Learned estimates of DFT results for possibly hypothetical materials (not simulated directly).

non-crystalline P-Sr-Zr-O (cation ratio P:Sr:Zr = 74:16:10) | ML-r²SCAN+rVV10 (remark: a learned potential made the glass) | Young's modulus 52.0 GPa
Pnma YAlO3(001) on Cmce Bi2TeO6(010) | ML-r²SCAN+rVV10 with HSE06 band edges | valence offset (film less substrate) -0.33 eV
non-crystalline yttrium-cobalt-silicon (39 at.% Y, 16 at.% Co and 45 at.% Si, ρ = 2.139 g/cm³) | ML-DFT-r2SCAN (remark: a learned potential made the glass) | static dielectric constant 16.6
NaI(100)/ZrSe2(0001) | ML-r²SCAN+rVV10 (remark: this method failed a lab check) | work of separation 0.22 J/m²
Zr3Ir on ZnTe(001) | ML-DFT-r2SCAN | interface energy 0.03 J/m²
amorphous Si53La34Mg13 oxide | ML-DFT-r2SCAN (remark: a learned potential made the glass) | predicted gap with tail states 4.52 eV
Ag1 Cr1 Hf2 P2 Ru6 (I-4m2, No. 119) | ML-DFT-r2SCAN | shear modulus 97 GPa
Cr3 Nb2 O20 Y6 (Cmmm, No. 65) | ML-r²SCAN+U (remark: without LO-TO splitting) | highest zone-center phonon frequency 821 cm-1
Bi2 Ga3 La3 O12 (I41/acd, No. 142) | ML-DFT-r2SCAN | electronic permittivity 4.67
Co1 Ga2 (P4/mmm, No. 123), paired Co-on-Ga and Ga-on-Co antisites, charge: 0 | ML-DFT-r2SCAN | energy to exchange two nearby atoms 1.98 eV
Nb2 Ru5 V1 (Pbam, No. 55) | ML-DFT-r2SCAN | bulk modulus 274 GPa
Cl2 O4 Te1 U2 (Cmmm, No. 65), (100) face | ML-r²SCAN+rVV10 | ionization energy 6.19 eV
Ba1 Si6 (P63/mmc, No. 194) | ML-DFT-r2SCAN | plasma frequency 5.69 eV
Al3Ge2Sb2 (R3), (10-10) surface | ML-DFT-r2SCAN | work function 4.64 eV
amorphous Si36Hf33Ta31 oxide | ML-r²SCAN+rVV10 (remark: a learned potential made the glass) | Young's modulus 85 GPa
Ga1 Ni1 S2 (I212121, No. 24) | ML-DFT-r2SCAN | formation energy -0.61 eV/atom
Ac2 Hf1 O5 (Pnma, No. 62), at T = 300 K | ML-DFT-r2SCAN | isotopically pure lattice thermal conductivity 3.9 W/(m K)
V4W3Al (R3m) | ML-DFT-r2SCAN | bulk modulus 224 GPa
Mn1 S2 Se2 V2 (C2/m, No. 12) | ML-r²SCANh | predicted band gap 1.14 eV
Al1 Bi2 Mg1 O6 (P21/c, No. 14), (30-2) face | ML-DFT-r2SCAN | surface energy 0.81 J/m2
S3 Sc2 (C2/m, No. 12), (10-1) face, from the bulk band edges | ML-DFT-HSE06 | ionization energy 6.20 eV
β-(AlxGa1−x)2O3 (x = 0.125)/β-Al0.75In0.5Ga0.75O3 heterojunction (substrate: β-AlGaO3(010)) | an ML model of a dielectric-dependent hybrid with spin–orbit coupling (remark: this method failed a lab check) | hole barrier from the first layer into the second -0.08 eV
NiTi2O5 (Pnma) | ML-GW (G₀W₀@r²SCAN) | predicted band gap 2.99 eV
Ag1 Al1 S2 (I-42d, No. 122) | ML-HSEsol | static dielectric constant 7.3